Surrogate-model predictions

formula & theory & remark & work of separation [J/m²] \\
\hline
bcc Nb(110) on top of tetragonal Ca$_3$BN$_3$(110) & ML-r²SCAN+rVV10 & this method failed a lab check: work of separation & 2.03 \\
A15 Cr$_3$Si(100) on top of L12 ScRh$_3$(100) & ML-r²SCAN+rVV10 & - & 5.01 \\
P63/mmc CuAlO2(10-10) on Pa-3 RuS2(100) & ML-r²SCAN+rVV10 & - & 0.53 \\
SiO$_2$(100) (I-42d) on top of rhombohedral InBO$_3$(10-14) & ML-r²SCAN+rVV10 & - & 2.18 \\